Surrogate-model predictions

rutile tin dioxide, Cl-vacancy pair (Cl_O–V_O) by ML-predicted hybrid DFT (HSE06) (remark: shallow levels aren't counted) => ε(3+/+) − Ev 2.04 eV
HfZrO4 in Pc, Ga on O's site next to interstitial O, an ordered alloy by surrogate hybrid DFT (HSE06) (remark: shallow levels aren't counted) => ε(−/3−) − Ev 3.65 eV